Surrogate-model predictions for materials that may not exist:

compound & symmetry & system & theory & result \\
\hline
K3GdBr6 & C2 & (10-1) surface & ML-r2SCAN+rVV10 & surface energy 0.20 J m⁻² \\
Ca$_{6}$Bi$_{2}$S$_{9}$ & P-3m1 & - & ML-r2SCAN+rVV10 & predicted band gap 1.70 eV \\